A fitted model's guesses for possibly hypothetical materials (not simulated directly):

Within ML-r²SCAN, a-Al<sub>2</sub>O<sub>3</sub> covered by BiCa, with 4.5 interfacial O atoms per nm² (remark: a learned potential made the glass; this method failed a lab check) is found to have an effective work function of 4.05 eV.
Within ML-r2SCAN with HSE06 band edges, a film of PtTe<sub>2</sub> on GaSb(110) (remark: this method failed a lab check) is found to have an electron barrier height of 0.49 eV.
amorphous Si71Cr17B12 oxynitride with 50% N was studied in ML-r2SCAN+rVV10 (remark: a learned potential made the glass), where its dens. equals 2.97 g/cc.
a-SiO<sub>2</sub> covered by BaMo was studied in ML-r²SCAN (remark: a learned potential made the glass), where its unrelaxed work of adhesion equals 2.46 J/m^2.
Within ML-HSE06 + spin-orbit coupling, the junction between In<sub>0.5625</sub>Al<sub>0.4375</sub>As<sub>0.125</sub>P<sub>0.875</sub> and Ga<sub>0.875</sub>Al<sub>0.125</sub>As on a (001) AlAs<sub>0.75</sub>P<sub>0.25</sub> substrate (remark: this method failed a lab check) is found to have a conduction band offset ΔE<sub>c</sub> (positive if lower in the first layer) of -0.07 eV.
VRbS<sub>5</sub> (P2<sub>1</sub>/c, no. 14) was studied in ML-r2SCANh, where its ε(0) equals 8.5.
Within ML-r2SCAN+rVV10, the Ru(10-11)/1L WS<sub>2</sub> junction is found to have a rigid work of separation of 1.58 J/m^2.
monolayer MoS2 on TaS2 was studied in ML-r2SCAN+rVV10, where its rigid work of separation equals 0.32 J/m^2.
Within ML-HSE06 + spin-orbit coupling, the junction between Ga<sub>0.6875</sub>In<sub>0.3125</sub>As and Al<sub>0.875</sub>In<sub>0.125</sub>P on a (001) In<sub>0.75</sub>Ga<sub>0.25</sub>As<sub>0.0625</sub>P<sub>0.9375</sub> substrate (remark: this method failed a lab check) is found to have a valence band offset ΔE<sub>v</sub> (positive if lower in the second layer) of 0.71 eV.
Within ML-r2SCAN+U, CuHgSe<sub>2</sub>O<sub>6</sub> (P2<sub>1</sub>/c, no. 14) is found to have an estimated E<sub>g</sub> of 2.23 eV.
a Ta<sub>4</sub>Te<sub>5</sub>Pt<sub>5</sub>Se(102) slab (P2<sub>1</sub>, no. 4) was studied in ML-RPBE, where its ΔE_S (RPBE) equals -1.10 eV.
the junction between GaSb and InP<sub>0.375</sub>As<sub>0.625</sub> on a (001) GaSb substrate was studied in ML-HSE06 + spin-orbit coupling (remark: this method failed a lab check), where its valence band offset ΔE<sub>v</sub> (positive if lower in the second layer) equals 0.64 eV.
Hf<sub>20</sub>Nb<sub>2</sub>Si<sub>3</sub>Au<sub>5</sub> (P4/mmm, no. 123) was studied in ML-r²SCAN, where its estimated E<sub>g</sub> equals 0.00 eV.
ScB<sub>2</sub>(11-20) deposited on BiGaO<sub>3</sub>(100), coincidence cell 2 was studied in ML-r2SCAN+rVV10 with HSE06 band edges (remark: this method failed a lab check), where its electron barrier height equals 0.34 eV.
HfCO<sub>4</sub> (I4<sub>1</sub>/a, no. 88) was studied in ML-r²SCAN (remark: without LO-TO splitting), where its maximum zone-center phonon frequency (no LO-TO splitting) equals 1231 cm^-1.
Within ML-r2SCAN+U, Ag<sub>2</sub>Cu<sub>2</sub>BaF<sub>11</sub> (C2/c, no. 15) is found to have a hole effective mass of 6.1 m0.
K<sub>3</sub>Ga<sub>4</sub>N<sub>2</sub>O<sub>8</sub>F<sub>9</sub> (P2<sub>1</sub>/m, no. 11) was studied in ML-r²SCAN, where its average electron effective mass equals 4.4 m0.
Within ML-HSE06 + spin-orbit coupling, the junction between Al<sub>0.25</sub>In<sub>0.75</sub>As and MgTe<sub>0.4375</sub>S<sub>0.5625</sub> on a (001) InP substrate (remark: this method failed a lab check) is found to have a valence band offset ΔE<sub>v</sub> (positive if lower in the second layer) of 0.83 eV.
Al<sub>2</sub>BeC<sub>2</sub> (R3m, no. 160) was studied in ML-r²SCAN, where its hole effective mass equals 0.80 m0.
A dilute Ru solute in zirconium (P6<sub>3</sub>/mmc, no. 194) was studied in ML-r²SCAN, where its solution energy relative to the elemental solute equals 0.43 eV.
Bi<sub>As</sub> in SnZnSbAs (Ama2, no. 40) (at the chemical potential limit most favorable to the defect) was studied in ML-r2SCAN with HSE06 band edges (remark: further charges may be stable), where its ΔH<sub>f</sub> (E<sub>F</sub> = E<sub>VBM</sub> + E<sub>g</sub>/2) equals 0.36 eV.
Within ML-r2SCAN+U, Y<sub>2</sub>PO<sub>4</sub>F (I4<sub>1</sub>/amd, no. 141) is found to have an incompressibility of 132 GPa.
Within ML-r2SCAN+D3, glassy Ge<sub>0.22</sub>Se<sub>0.61</sub>S<sub>0.17</sub> (remark: a learned potential made the glass) is found to have a ΔE<sub>form</sub> of -0.12 eV per atom.
Within ML-r2SCAN+rVV10, GaK<sub>2</sub>As<sub>2</sub> (P2<sub>1</sub>/c, no. 14) is found to have an estimated E<sub>g</sub> of 1.36 eV.